ML-r2SCAN with HSE06 band edges gives a chlorine-for-oxygen substitution in Bi<sub>2</sub>Se<sub>3</sub>O<sub>9</sub> (#14) (remark: further charges may be stable) a (+/0) CTL above the VBM of 2.41 eV.
ML-r2SCAN+rVV10 with HSE06 band edges predicts that CuPd(110) on AlF<sub>3</sub>(11−20) has a Φ<sub>Bn</sub> of 1.88 eV.